Approximate values from a learned model for possibly hypothetical materials (not first-principles results).

Q: What does ML-HSE06 give for Pb4Ti2CaO12 [P1]?
A: The electronic permittivity is 5.55.

Q: What does ML-r2SCAN and r2SCAN+rVV10 give for C4H8N2GeO2 [C2/c]?
A: The electronic permittivity is 2.68.

Task: estimate the ML-r2SCAN and r2SCAN+rVV10 result for CsCl [Cmcm].
Answer: electronic permittivity 2.53

Task: estimate the ML-HSE06 result for V2Ba3Li2O7Br4 [C2/m].
Answer: electronic permittivity 3.26

Task: estimate the ML-r2SCAN result for Ti2GaSiN5 [P-1].
Answer: electronic permittivity by r2SCAN 8.5

Task: estimate the ML-HSE06 result for WCrBi4O12 [C2].
Answer: electronic permittivity 5.25

Task: estimate the ML-r2SCAN+U+rVV10 and HSE06 result for ZrCaNa2Se4 [P2/m].
Answer: electronic permittivity 6.02

Q: What does ML-HSE06 give for VMg2HfDy3O11 [Imm2]?
A: The electronic permittivity is 3.84.

Task: estimate the ML-r2SCAN result for Sn8Hf7SiO32 [Fmmm].
Answer: electronic permittivity 4.18

Q: What does ML-r2SCAN give for Y2Ba4AgB8O18IBr2 [P42nm]?
A: The electronic permittivity is 3.17.

Task: estimate the ML-HSE06 result for Y4Al6O15 [C2/c].
Answer: electronic permittivity 3.09

Task: estimate the ML-r2SCAN and r2SCAN+rVV10 result for ZnTbRbTe3 [Cmcm].
Answer: electronic permittivity 6.22

Task: estimate the ML-r2SCAN result for Mg5Te4O [R3m].
Answer: electronic permittivity by r2SCAN 5.09

Q: What does ML-HSE06 give for BeAgF6 [P312]?
A: The electronic permittivity is 3.66.

Task: estimate the ML-r2SCAN result for BeMgSi2N4 [I-4].
Answer: electronic permittivity by r2SCAN 4.28

Q: What does ML-r2SCAN give for MoLi6N4 [P42/nmc]?
A: The electronic permittivity by r2SCAN is 4.73.

Task: estimate the ML-r2SCAN and PBEsol+U result for MoAl3O6 [R3].
Answer: electronic permittivity 3.95

Task: estimate the ML-HSE06, on the structure from r2SCAN result for C26H26BrN3O3 [P1].
Answer: electronic permittivity in HSE06 2.78

Task: estimate the ML-r2SCANh result for ordered Ba0.75Sr2.25AsP [P-62m].
Answer: electronic permittivity 7.22

Q: What does ML-HSE06 give for SrCo7F16 [P1]?
A: The electronic permittivity is 2.34.

Task: estimate the ML-r2SCAN result for AlRhO3 [P63/mmc].
Answer: electronic permittivity by r2SCAN 5.68

Q: What does ML-HSE06 give for RuAgSe2O2F6 [P-3m1]?
A: The electronic permittivity is 3.06.

Q: What does ML-HSE06, on the structure from r2SCAN give for CaAs2O6 [P-31m]?
A: The electronic permittivity in HSE06 is 3.22.

Task: estimate the ML-HSE06 result for SrF2 [P41212].
Answer: electronic permittivity 2.12

Q: What does ML-HSE06 give for ordered Rb0.5Na0.5MnN [F-43m]?
A: The electronic permittivity is 6.68.

Q: What does ML-r2SCAN and r2SCAN+rVV10 give for Sr6Te2Se3S [P3]?
A: The electronic permittivity is 4.95.

Task: estimate the ML-r2SCAN result for Ti2Mn3O10 [I-4m2].
Answer: electronic permittivity by r2SCAN 7.85

Task: estimate the ML-HSE06 result for Nd2Re2O7 [Fd-3m].
Answer: electronic permittivity 5.45

Task: estimate the ML-r2SCANh result for Ac2Si2O7 [Pnma].
Answer: electronic permittivity 3.05

Q: What does ML-r2SCAN give for K3Gd(BO3)2 [P-62m]?
A: The electronic permittivity is 2.74.

Q: What does ML-r2SCAN give for ZrCdSi2O7 [C2]?
A: The electronic permittivity by r2SCAN is 3.38.

Q: What does ML-HSE06 give for ReBaH9 [P63/mmc]?
A: The electronic permittivity is 3.52.